Calculated results with some random noise added

At the approximate HSE06 level, Hf replacing an Al atom paired with O substituting for N in wurtzite AlN [P63mc] shows a ε(0/-1) referenced to the valence band edge of 4.7 eV.

According to approximate HSE06, the first-neighbour pair formed by interstitial H and a vacancy on the Si sublattice in silicon has a location of ε(+1/0) above the valence band edge of 0.32 eV.